Estimates, from a fitted model

For each compound: ML-estimated electron affinity EA [electron-volts]; ML-estimated shear modulus [GPa]; ML-estimated static permittivity; ML-estimated T_m [K]; ML-estimated Debye temperature [K]
thallium triiodide (TlI₃) is 4.63 5.8 11.8 490 92.1
Na₃DySb₂ is 2.68 22.1 17.3 1300 241
LiEuS₂ is 3.86 26.4 13.4 1500 284
Ge₀.₀₃Sn₀.₉₇Sb₂Te₄ is 4.45 18.3 338 840 167
CH₅N₂SnBr₂.₉₅Cl₀.₀₅ is 3.67 5.7 6.9 480 166
C0.995Se0.005 is 0.75 507 5.6 2400 2117
Gd1.98Sm0.02O3 (C2/m) is 0.95 59 19.5 2500 362
MgK2SnS4 is 2.91 12.5 8.6 1200 232